Estimated by a model fitted to DFT

Calculations on a carbon atom at an interstitial site paired with a lithium interstitial in α-Ge with estimated HSE06 (remark: shallow levels aren't counted) yield a transition level above valence band (0/-1) of 0.73 eV.
With estimated HSE06, we obtain for the nearest-neighbour configuration of a single Be atom replacing Si and B at a site normally held by Si in α-quartz SiO2 (remark: shallow levels aren't counted) a thermodynamic +1/0 level above the valence band of 0.19 eV.